Surrogate-model predictions

At the surrogate HSE06 level, a nearest-neighbor N_i–Te_O pair in monoclinic HfO2 shows an association energy ((Te_O–N_i)⁴⁺ from Te_O²⁺ + N_i²⁺, positive = bound) of 0.03 eV.